ML estimates for materials that may not exist.

ML-DFT (r2SCAN) gives Ca2InTiO6 in P2_1/c, no. 14 an estimated band gap of 0.0 eV.
ML-r²SCAN, quasi-harmonic to first order gives Zr2Co2Sn in Pmmn, no. 59 a mean linear thermal expansion at 300 K by r2SCAN of 9 10⁻⁶/K.
ML-DFT (r2SCAN) predicts that the (1 1 1) facet of Fe2Ge2Pd15 in Pmn2_1, no. 31 has a work function of 4.7 eV.
ML-DFT (r2SCAN) gives Mg2La on top of diamond(111) an interface energy of 2.6 J/m².
ML-r²SCAN+rVV10 predicts that a-SiO2-K2O-Na2O-Al2O3 (23.3 mol% K2O, 11 mol% Na2O and 2.7 mol% Al2O3, balance SiO2) (remark: a learned potential made the glass) has a density of 2.4 g/cm³.
ML-DFT (r2SCAN) predicts that CaU3Al30CrNi5 in C2/m, no. 12 has a resistivity at 300 K of 54 μΩ cm.
ML-r²SCAN+rVV10 gives AgGeSe3Te3 in Pm-3m a shear modulus of 20 GPa.
ML-DFT (r2SCAN) gives Cu2ZnIn in P312, no. 149 an estimated band gap of 0.0 eV.
ML-HSE06 + spin-orbit coupling gives the HgMgSe (Hg content 12.5%)–In0.25Al0.75P0.5Sb0.5 heterointerface (substrate: InP(001)) (remark: this method failed a lab check) a hole barrier from the first layer into the second of -1.5 eV.
ML-DFT (r2SCAN) predicts that a-Mn0.9Re0.1 (remark: a learned potential made the glass) has a density of 7.9 g/cm³.
ML-r²SCAN+rVV10 with HSE06 band edges gives Im-3m Ta(110) on Pnma GdScO3(001) (remark: this method failed a lab check; 4f levels left out) an electron barrier of 2.1 eV.
ML-hybrid DFT (HSE06) predicts that NbCu7GeSe5S2 in Pmmm, no. 47 has an estimated band gap of 0.6 eV.
ML-DFT (r2SCAN) gives IrGa on top of β-Ga2O3(001) an interface energy of 1.0 J/m².
ML-r²SCAN+U and HSE06 predicts that Ti2O2F3 in Cc, no. 9 has a static dielectric constant of 21.
ML-r²SCAN+rVV10 gives the (2-1-16) facet of AuIn3Te5 in R3, no. 146 a surface energy of 0.4 J/m2.
ML-r²SCAN+U and HSE06 gives Sr3NiPtO6 in R-3c, no. 167 a static dielectric constant of 12.